Estimated by a model fitted to DFT

1. monoclinic HfO2, substitutional Y on the Hf sublattice beside substitutional Ni on the Hf sublattice: estimated HSE06 binding energy (positive if they attract) (Fermi level at the conduction band's bottom) -0.45 eV